Estimates, from a fitted model

Each compound, then its ML-estimated refractive index
SmTlTe2 is 3.33
Tl2Co2Se3O12 is 1.87
NiH4NF3 (space group Pm-3m) is 1.49
O29Sr12Zn17 (space group F-43m) is 1.92
InKSi3S8 (space group P-1) is 2.14
BaBrCl is 1.80
BaBNaF6 is 1.38
V4CaRb2S12 is 2.47
Ga4Sr9Ge7O29 is 1.73
Zn0.97Mg0.014Fe0.008Ga0.002Ca0.006CO3 is 1.79
K6AsSe5I is 1.97
AgFeSmF6 is 1.56
Hf0.08Ge1.92N2O (space group Cmc2_1) is 1.98
Ti0.91Zr0.09O2 is 2.54
BeSb is 4.35
Re3P7 is 4.37
Ru2Cd3Rb9Br21 is 1.79
In6TlTe10 is 3.22
SrH2CClO3 is 1.65
Cr3Mg2Li2O12 is 1.94
FeH6C5N2O6 is 1.66
Si0.75Ge0.25Cl4 is 1.60
SAs2N4O14 (space group P-1) is 1.67
H2Se is 1.84
ErLiGe2O6 is 1.79
OsZnYb2Se6 is 2.81
Br4H8N2Pd is 1.88
SmCN2F is 2.03
Al2SiO4.82F1.18H0.09 (space group Pnma) is 1.62
KMn0.97Co0.03F3 (space group Pm-3m) is 1.44
Cs2MgCl4H4O2 is 1.57
Zn5MgH18Br6N8 is 1.71